Calculated results with some random noise added

4H-SiC, magnesium on the silicon site paired with substitutional oxygen on the carbon sublattice / approximate HSE06 / binding energy (positive if they attract) (Mg_Si(-1) + O_C(+2) → Mg_Si–O_C(+1)) 2.89 eV
beta-Si3N4, Hf at a site normally held by Si and a single C atom replacing N on neighbouring sites / approximate HSE06 / binding energy evaluated at mid-gap -0.44 eV